Estimates for ideal, clean interfaces

{"compound": "Pm-3m KMgF3(100) on Cmce Ba2PdF6(100)", "method": "estimated r²SCAN+rVV10", "work of separation [J m⁻²]": 1.04}
{"compound": "cubic LaCd(110) on fcc Ag(110)", "method": "estimated r²SCAN+rVV10", "work of separation [J m⁻²]": 2}
{"compound": "Fm-3m BaF2(110) on Fm-3m Mg2Si(110)", "method": "estimated r²SCAN+rVV10", "work of separation [J m⁻²]": 1.03}
{"compound": "cubic Nb₃Al₂C(100) on scheelite-type ZrGeO₄(001)", "method": "estimated r²SCAN+rVV10", "remark": "this method failed a lab check: work of separation", "work of separation [J m⁻²]": 2.23}
{"compound": "R-3m CuFeO2(01-12) on Fm-3m GeTe(100)", "method": "estimated r²SCAN+rVV10", "work of separation [J m⁻²]": 0.6}
{"compound": "film of Li(110) on Ti-terminated Ti₂SnC(0001)", "method": "estimated r²SCAN+rVV10", "remark": "this method has passed no lab check, and failed one on pairs that react", "work of separation [J m⁻²]": 2.04}
{"compound": "cubic HoTe(100) on hexagonal Li₃As(101̄1)", "method": "estimated r²SCAN+rVV10", "remark": "this method failed a lab check: work of separation", "work of separation [J m⁻²]": 0.95}
{"compound": "hexagonal LiO(101̄2) on tetragonal AuI(001)", "method": "estimated r²SCAN+rVV10", "work of separation [J m⁻²]": 0.39}
{"compound": "Heusler Co₂MnGe(110) on hexagonal Hf₂S(101̄0)", "method": "estimated r²SCAN+rVV10", "work of separation [J m⁻²]": 2.76}
{"compound": "tetragonal W₂B(001) on cubic LiCl(100)", "method": "estimated r²SCAN+rVV10", "remark": "this method failed a lab check: work of separation", "work of separation [J m⁻²]": 0.51}
{"compound": "rutile IrO₂(101) on cubic Ir(100)", "method": "estimated r²SCAN+rVV10", "work of separation [J m⁻²]": 3.53}
{"compound": "cubic Cu₃NbS₄(100) on tetragonal SrWO₄(001)", "method": "estimated r²SCAN+rVV10", "work of separation [J m⁻²]": 0.74}
{"compound": "orthorhombic CrB(111) on monoclinic Ni₃Sn₄(100)", "method": "estimated r²SCAN+rVV10", "work of separation [J m⁻²]": 3.2}
{"compound": "film of Be(0001) on ZnTiO₃(0001)", "method": "estimated r²SCAN+rVV10", "remark": "this method failed a lab check: a work of adhesion's change between two substrates", "work of separation [J m⁻²]": 1.06}
{"compound": "orthorhombic Pd₃Te₂(110) on orthorhombic Ni₃B(010)", "method": "estimated r²SCAN+rVV10", "work of separation [J m⁻²]": 3.07}
{"compound": "Cmcm TaB(010) on Imma Ca3GeO(121)", "method": "estimated r²SCAN+rVV10", "remark": "this method failed a lab check: work of separation", "work of separation [J m⁻²]": 1.59}